Approximate values from a learned model for materials that may not exist:

formula, symmetry, system, method, result
diiridium phosphide (100) (Fm3̄m)/V₃B₂(201) (P4/mbm) junction, -, -, ML-r2SCAN+rVV10, shortest interatomic distance across the interface 2.11 Å
Ag₂Ga₈Ir, C2/m, -, ML-DFT-r2SCAN, imaginary part of the interband dielectric function at 5 eV 6.07
FeO₇Rb₂V₂, P4̄2₁m, -, ML-r2SCAN+U, d(log moment)/d(log volume) -0.02
Ba4SrF10, I4/m, at 300 K, ML-DFT-r2SCAN, percent 4-phonon contribution to τ⁻¹ of heat-carrying phonons 6.4